Estimated by a model fitted to DFT

compound  functional  remark  work of separation (WoS) [J m-2]
cubic LuPd (110) on top of tetragonal YSi2 (001)  ML-predicted r2SCAN+rVV10  -  2.44
B2 VTc (100) on top of cubic K2SnCl6 (100)  ML-predicted r2SCAN+rVV10  this method failed a lab check: work of separation  0.73
rhombohedral HgIn (10-14) on top of L12 HfIr3 (111)  ML-predicted r2SCAN+rVV10  -  2.66
trigonal Ta2C (01-11) on top of orthorhombic ZrPtGe (001)  ML-predicted r2SCAN+rVV10  -  3.39